{"compound": "Zn3InAlN4", "space_group": "P3m1", "system": "missing N atom", "method": "ML-r2SCAN with HSE06 band edges", "remark": "further charges may be stable", "(0/-1) acceptor level above the valence band [eV]": 1.46}
{"compound": "barium diselenide", "space_group": "C2/c", "system": "missing Ba atom", "method": "ML-r2SCAN+rVV10 with HSE06 band edges", "remark": "further charges may be stable", "(0/-1) acceptor level above the valence band [eV]": 0.65}
{"compound": "body-centered tetragonal zinc oxide", "system": "Cl on the O site", "method": "ML-r2SCAN with HSE06 band edges", "remark": "further charges may be stable", "(0/-1) acceptor level above the valence band [eV]": 3.03}
{"compound": "PdTe2O5", "space_group": "C2/c", "system": "P on the O site", "method": "ML-r2SCAN+rVV10 with HSE06 band edges", "remark": "further charges may be stable", "(0/-1) acceptor level above the valence band [eV]": 1.53}
{"compound": "La2Si2O7", "space_group": "P-1", "system": "N on O's site", "method": "ML-HSE06", "remark": "further charges may be stable", "(0/-1) acceptor level above the valence band [eV]": 2.16}
{"compound": "La2ScAlO6", "space_group": "P21/c", "system": "Mg on the La site", "method": "ML-r2SCAN with HSE06 band edges", "remark": "further charges may be stable", "(0/-1) acceptor level above the valence band [eV]": 0.80}
{"compound": "GeSeS", "space_group": "P21/c", "system": "F on the Se site", "method": "ML-HSE06", "remark": "further charges may be stable", "(0/-1) acceptor level above the valence band [eV]": 1.44}
{"compound": "Lu(SeO3)F", "space_group": "P-1", "system": "F interstitial", "method": "ML-HSE06", "remark": "further charges may be stable", "(0/-1) acceptor level above the valence band [eV]": 1.46}
{"compound": "ErPO4", "space_group": "I41/amd", "system": "Zr on Er's site", "method": "ML-r2SCAN with HSE06 band edges", "remark": "further charges may be stable; 4f levels left out", "(0/-1) acceptor level above the valence band [eV]": 7.61}
{"compound": "In3Ag2HSe6", "space_group": "R3", "system": "antisite In on the Se sublattice", "method": "ML-r2SCAN with HSE06 band edges", "remark": "further charges may be stable", "(0/-1) acceptor level above the valence band [eV]": 1.15}
{"compound": "ZnCr5S8", "space_group": "I-4m2", "system": "Tl on the Cr site", "method": "ML-r2SCAN+rVV10 with HSE06 band edges", "remark": "further charges may be stable", "(0/-1) acceptor level above the valence band [eV]": 0.70}
{"compound": "Ba2InGaO5", "space_group": "Imma", "system": "N on O's site", "method": "ML-DD-RSH-CAM", "remark": "further charges may be stable", "(0/-1) acceptor level above the valence band [eV]": 2.33}
{"compound": "ordered ZnTe0.8S0.2", "space_group": "Imm2", "system": "N on the S site", "method": "ML-HSE06", "remark": "further charges may be stable", "(0/-1) acceptor level above the valence band [eV]": 0.03}
{"compound": "CuScS2", "space_group": "P3m1", "system": "Sr on the Sc site", "method": "ML-DD-RSH-CAM", "remark": "further charges may be stable", "(0/-1) acceptor level above the valence band [eV]": 0.10}
{"compound": "auric oxide", "space_group": "Fdd2", "system": "Br on the O site", "method": "ML-DD-RSH-CAM", "remark": "further charges may be stable", "(0/-1) acceptor level above the valence band [eV]": 2.46}
{"compound": "RaBiO2Cl", "space_group": "Cmcm", "system": "antisite Cl on the O sublattice", "method": "ML-r2SCAN with HSE06 band edges", "remark": "further charges may be stable", "(0/-1) acceptor level above the valence band [eV]": 3.34}
{"compound": "Pb3P6O6N8", "space_group": "P-3", "system": "Tl on the Pb site", "method": "ML-r2SCAN with HSE06 band edges", "remark": "further charges may be stable", "(0/-1) acceptor level above the valence band [eV]": 0.97}
{"compound": "AgGaSeTe", "space_group": "I212121", "system": "missing Se atom", "method": "ML-DD-RSH-CAM", "remark": "further charges may be stable", "(0/-1) acceptor level above the valence band [eV]": 1.12}
{"compound": "BaCa2MgSi2O8", "space_group": "P-3", "system": "Cl on the O site", "method": "ML-HSE06", "remark": "further charges may be stable", "(0/-1) acceptor level above the valence band [eV]": 5.66}
{"compound": "Al2Si4O11", "space_group": "P-1", "system": "antisite Al on the Si sublattice", "method": "ML-HSE06", "remark": "further charges may be stable", "(0/-1) acceptor level above the valence band [eV]": 1.02}
{"compound": "BaHf2O5", "space_group": "C2/m", "system": "Y on the Ba site", "method": "ML-r2SCAN with HSE06 band edges", "remark": "further charges may be stable", "(0/-1) acceptor level above the valence band [eV]": 5.05}
{"compound": "GaNbO4", "space_group": "C2/m", "system": "Mo on Nb's site", "method": "ML-HSE06", "remark": "further charges may be stable", "(0/-1) acceptor level above the valence band [eV]": 4.66}
{"compound": "MgSiAsP", "space_group": "Cc", "system": "Al on the Si site", "method": "ML-r2SCAN with HSE06 band edges", "remark": "further charges may be stable", "(0/-1) acceptor level above the valence band [eV]": 0.10}
{"compound": "In2AlN3", "space_group": "Cmc21", "system": "Mg on the Al site", "method": "ML-r2SCAN with HSE06 band edges", "remark": "further charges may be stable", "(0/-1) acceptor level above the valence band [eV]": 0.48}
{"compound": "Hf2SiO6", "space_group": "P312", "system": "C on the O site", "method": "ML-PBE0", "remark": "further charges may be stable", "(0/-1) acceptor level above the valence band [eV]": 3.39}
{"compound": "Sr2CuZn2Sb3", "space_group": "P63/mmc", "system": "Fe on the Sr site", "method": "ML-HSE06", "remark": "further charges may be stable", "(0/-1) acceptor level above the valence band [eV]": 0.25}
{"compound": "Ga2GeO5", "space_group": "Cmcm", "system": "Ni on the Ga site", "method": "ML-HSE06", "remark": "further charges may be stable", "(0/-1) acceptor level above the valence band [eV]": 1.81}
{"compound": "ordered ZnTe0.75Se0.25", "space_group": "P-43m", "system": "N on the Te site", "method": "ML-HSE06", "remark": "further charges may be stable", "(0/-1) acceptor level above the valence band [eV]": 0.08}
{"compound": "chalcopyrite BeGeP2", "system": "Au on the Ge site", "method": "ML-r2SCAN with HSE06 band edges", "remark": "further charges may be stable", "(0/-1) acceptor level above the valence band [eV]": 0.71}
{"compound": "rubidium tetrachlorocadmate", "space_group": "I4/mmm", "system": "Ni on the Cd site", "method": "ML-DD-RSH-CAM", "remark": "further charges may be stable", "(0/-1) acceptor level above the valence band [eV]": 5.17}
{"compound": "AgCd2AlTe4", "space_group": "I-42m", "system": "Li on Cd's site", "method": "ML-HSE06", "remark": "further charges may be stable", "(0/-1) acceptor level above the valence band [eV]": 0.05}
{"compound": "aluminium sulfide", "space_group": "Cc", "system": "missing Al atom", "method": "ML-HSE06", "remark": "further charges may be stable", "(0/-1) acceptor level above the valence band [eV]": 1.02}